Values estimated by a neural network for known or invented materials

amorphous Si84P13Al3 oxynitride with 18% N
functional: ML-r²SCAN+rVV10
remark: a learned potential made the glass
Young's modulus of elasticity: 90 GPa